Learned estimates of DFT results (not first-principles results)

Rh2ZrS5 in Cmcm, (310) surface by ML-r2SCAN+rVV10 -> E_vac − E_VBM 5.57 eV
SnOClH in R3m, (11-20) surface plane by ML-r2SCAN+rVV10 -> E_vac − E_VBM 5.92 eV
NiZn3O4 in Pmc21, (010) surface by ML-r²SCAN -> E_vac − E_VBM 5.39 eV
silver magnesium indium selenide AgMgInSe3 in Cm, (010) surface plane by ML-r2SCAN+rVV10 -> E_vac − E_VBM 5.85 eV
Mo2(PO4)(P2O7) in C2, (100) surface plane by ML-r2SCAN+U -> E_vac − E_VBM 6.33 eV
Se2S in P21, (100) surface plane by ML-r2SCAN+rVV10 -> E_vac − E_VBM 5.57 eV
RbAg2PSeS3 in Cm, (10-1) surface plane by ML-r²SCAN -> E_vac − E_VBM 4.79 eV
Ca3MgPa2N6 in C2/m, (001) surface by ML-r²SCAN -> E_vac − E_VBM 2.45 eV
double perovskite lanthanum magnesium titanate, (302) surface plane by ML-r2SCAN+U -> E_vac − E_VBM 6.17 eV
As4O7S in P-1, (01-1) surface by ML-r2SCAN+rVV10 -> E_vac − E_VBM 6.45 eV
ruthenium aluminum germanide Ru4Al4Ge3 in P-4c2, (001) surface plane by ML-r²SCAN -> E_vac − E_VBM 4.45 eV
Cu3LiW2Mo4Te8 in P-1, (010) surface by ML-r²SCAN -> E_vac − E_VBM 4.48 eV
cesium rubidium potassium iodide Cs2RbK3I6 in C2/m, (31-3) surface plane by ML-r2SCAN+rVV10 -> E_vac − E_VBM 5.61 eV
Cu2FeSc3O7 in R3m, (01-15) surface by ML-r²SCAN -> E_vac − E_VBM 4.49 eV
lithium holmium cadmium phosphide LiHoCdP2 in P2/m, (010) surface plane by ML-r2SCAN+rVV10 (remark: 4f levels left out) -> E_vac − E_VBM 4.33 eV
Sr4SeO3 in C2/m, (110) surface plane by ML-r²SCAN -> E_vac − E_VBM 4.08 eV